Task: estimate the ML-hybrid DFT (HSE06) result for a Cs antisite on the S site (Cs_{S}) in Cs5Cr2S6 (cesium chromium sulfide) (P1) (remark: further charges may be stable).
Answer: (+1/0) thermodynamic transition level above the valence band edge 0.83 eV

Q: What does ML-DFT (LDA) give for the (101) surface of Ca2NiPdZn (Imm2)?
A: The electron work function is 3.09 eV.

Q: What does ML-DFT (r2SCAN) give for a ScNi2 contact to Cd2SeTe(001)?
A: The specific interfacial energy is 0.06 J/m².

Q: What does ML-DFT (r2SCAN) give for half-Heusler PdDySb?
A: The E_f is -1.27 eV atom⁻¹.

Task: estimate the ML-r2SCAN+rVV10 result for a magnesium(0001) contact to 1L-ZrSe2.
Answer: unrelaxed separation energy per unit area 0.76 J/m²

Task: estimate the ML-DFT (r2SCAN) result for NdMo6Te8 (neodymium molybdenum telluride) (R-3).
Answer: direction-averaged coefficient of linear thermal expansion (CLTE) at 300 K 11.2 ×10⁻⁶ K⁻¹

Task: estimate the ML-r2SCAN+rVV10 result for the cobalt aluminide (110)/indium oxide (11−20) (corundum type) interface (remark: this method failed a lab check).
Answer: interfacial cleavage energy 2.30 J/m²

Task: estimate the ML-r2SCAN with hybrid band edges result for the interface between a-AlYO3 and 1L-WSe2 (remark: a learned potential made the glass; this method failed a lab check).
Answer: conduction band offset (barrier for electrons) 2.27 eV